## BaCa4Te5 [I4/mmm]
ML-r2SCAN+rVV10 and PBEsol+U results
static dielectric constant: 12.5

## Ag4P2S7 [C2/c], (310) surface
an ML model of the study of adsorption in HSE06 (starting from r2SCAN's structures) results
adsorption energy of OH by HSE06: 1.07 eV